Machine-learning estimates for known or invented materials (not first-principles results):

ML-r2SCAN meta-GGA predicts that In in an hcp Co matrix (T = 400 K) has a free energy of segregation to grain boundaries of -0.6 eV.
ML-r2SCAN meta-GGA predicts that I solute in W at 550 K has a free energy of segregation to grain boundaries of -2.4 eV.